Machine-learning estimates, not calculations

1. cubic Ir(110) deposited on α-Al(110): ML-r2SCAN+rVV10 work per unit area to separate the interface into two free surfaces 6.65 J/m^2
2. monoclinic TaSe₃(001) deposited on hexagonal Be(0001): ML-r2SCAN+rVV10 work per unit area to separate the interface into two free surfaces 0.52 J/m^2
3. Tl(0001) on Mo5Si3(101) (W5Si3 structure): ML-r2SCAN+rVV10 (remark: this method has passed no lab check, and failed one on pairs that react) reversible work per unit area to separate the interface into two free surfaces 1.74 J/m^2
4. hexagonal MoC(101̄0) deposited on cubic SrZrO₃(100): ML-r2SCAN+rVV10 (remark: this method failed a lab check: work of separation) work per unit area to separate the interface into two free surfaces 1.02 J/m^2
5. interface between Tl(0001) and ZnWO₄(010) (wolframite structure): ML-r2SCAN+rVV10 (remark: this method failed a lab check: a work of adhesion's change between two substrates) reversible work per unit area to separate the interface into two free surfaces 0.5 J/m^2
6. cubic V₃Si(111) deposited on rhombohedral GeSb₂Te₄(0001): ML-r2SCAN+rVV10 (remark: this method failed a lab check: work of separation) work per unit area to separate the interface into two free surfaces 2.71 J/m^2
7. Cmc21 Bi2SiO5(100) on P-43m Cu3TaS4(110): ML-r2SCAN+rVV10 work per unit area to separate the interface into two free surfaces 0.89 J/m^2
8. cubic perovskite KMgH₃(110) deposited on orthorhombic PrScO₃(100): ML-r2SCAN+rVV10 work per unit area to separate the interface into two free surfaces 1.93 J/m^2
9. Im-3m Cr(100) on Fddd SrN6(011): ML-r2SCAN+rVV10 (remark: this method failed a lab check: work of separation) work per unit area to separate the interface into two free surfaces 1.55 J/m^2
10. cubic Ta₃Al₂C(110) deposited on orthorhombic Pb₃O₄(100): ML-r2SCAN+rVV10 (remark: this method failed a lab check: work of separation) work per unit area to separate the interface into two free surfaces 3.8 J/m^2
11. P6/mmm BaAg5(0001) on Pm-3m Pd3Sn(111): ML-r2SCAN+rVV10 work per unit area to separate the interface into two free surfaces 2.29 J/m^2
12. orthorhombic perovskite NdRhO₃(100) deposited on tetragonal AgAuF₄(110): ML-r2SCAN+rVV10 work per unit area to separate the interface into two free surfaces 1.35 J/m^2
13. P63/mcm Sc5Si3(10-10) on P63/mmc Li3As(10-10): ML-r2SCAN+rVV10 (remark: this method failed a lab check: work of separation) work per unit area to separate the interface into two free surfaces 1.4 J/m^2
14. P63/mmc MnTe(10-10) on Cmcm AgCuS(001): ML-r2SCAN+rVV10 work per unit area to separate the interface into two free surfaces 1.09 J/m^2
15. NaCl-type InTe(111) deposited on hexagonal VB₂(101̄1): ML-r2SCAN+rVV10 work per unit area to separate the interface into two free surfaces 1.37 J/m^2
16. cubic SrF₂(110) deposited on rhombohedral B(112̄0): ML-r2SCAN+rVV10 work per unit area to separate the interface into two free surfaces 1.16 J/m^2